Estimates for ideal, clean interfaces

Within estimated r²SCAN+rVV10, a Ti2N (111)/Pd (110) junction is found to have a W_sep of 4.87 J m-2.
a HfS3 (001)/Ca2Ta2O7 (110) junction was studied in estimated r²SCAN+rVV10, where its W_sep equals 0.3 J m-2.
Y(0001) on Ti-ended Ti3AlC2(0001) (312 MAX structure) was studied in estimated r²SCAN+rVV10 (remark: this method has passed no lab check, and failed one on pairs that react), where its W_sep equals 3.04 J m-2.
Within estimated r²SCAN+rVV10, a W2C (010)/SnTe (111) junction (remark: this method failed a lab check: work of separation) is found to have a W_sep of 2.18 J m-2.
Within estimated r²SCAN+rVV10, a CuAl2 (110)/YPt3 (111) junction is found to have a W_sep of 3.54 J m-2.
Within estimated r²SCAN+rVV10, Pm-3m TmTl(110) on P4/mmm BaNb4O6(001) is found to have a W_sep of 2.07 J m-2.
Within estimated r²SCAN+rVV10, I4/mmm OsAl2(001) on I-42d SiO2(110) is found to have a W_sep of 2.04 J m-2.
Within estimated r²SCAN+rVV10, a Nb (110)/SrMg2N2 (0001) junction (remark: this method failed a lab check: work of separation) is found to have a W_sep of 1.66 J m-2.
Within estimated r²SCAN+rVV10, a CaO (100)/AlN (10-10) junction is found to have a W_sep of 1.38 J m-2.
a NbAs (103)/LaH2 (110) junction was studied in estimated r²SCAN+rVV10, where its W_sep equals 1.55 J m-2.
Ru (0001) on a B-terminated MoB2 (0001) substrate was studied in estimated r²SCAN+rVV10 (remark: this method has passed no lab check, and failed one on pairs that react), where its W_sep equals 4.65 J m-2.
Cmcm ScGe2(001) on P-3m1 Sb2Te(0001) was studied in estimated r²SCAN+rVV10, where its W_sep equals 0.77 J m-2.